Approximate values from a learned model (not first-principles results).

Within ML-DFT-r2SCAN, BaSbO3 (Imm2) is found to have a first-order pressure coefficient of the electronic gap of -13 meV/GPa.

Rb2Cd(SeO3)2 (R-3m) was studied in ML-DFT-r2SCAN, where its first-order pressure coefficient of the electronic gap equals 81 meV/GPa.

Within ML-DFT-r2SCAN, Sr2SnS3F2 (Pnma) is found to have a first-order pressure coefficient of the electronic gap of 8 meV/GPa.

Within ML-DFT-r2SCAN, AcTb3C4N8F4 (P-1) (remark: 4f levels left out) is found to have a first-order pressure coefficient of the electronic gap of 5 meV/GPa.